| Formula | Space group | Theory | Remark | Highest optical phonon frequency at Γ [cm^-1] |
|---|---|---|---|---|
| K2SbF5 | Cmcm | ML-HSE | without LO-TO splitting | 544 |
| Cu2B2O3S | Pmn21 | ML-HSEsol | without LO-TO splitting | 1132 |
| K5TeSe2 | I4/m | ML-r2SCAN+rVV10 | without LO-TO splitting | 188 |
| Ra3Al2O6 | P1 | ML-HSE | without LO-TO splitting | 820 |
| Cs2CoFe(CN)6 | Fm-3m | ML-r²SCAN | without LO-TO splitting | 2192 |
| Si3As4 | P-43m | ML-r²SCAN | without LO-TO splitting | 430 |
| Ge2TeO | Pm | ML-r2SCAN+rVV10 | without LO-TO splitting | 518 |
| ErAlS2 | C2/c | ML-r²SCAN | without LO-TO splitting | 409 |
| BaSbTe3 | P212121 | ML-r2SCAN+rVV10 | without LO-TO splitting | 175 |
| CuMnGaS3 | I-42d | ML-r²SCAN | without LO-TO splitting | 351 |
| RbIrS2 | I-4 | ML-r2SCAN+rVV10 | without LO-TO splitting | 402 |
| TaNb4S4 | R3m | ML-r2SCAN+rVV10 | without LO-TO splitting | 407 |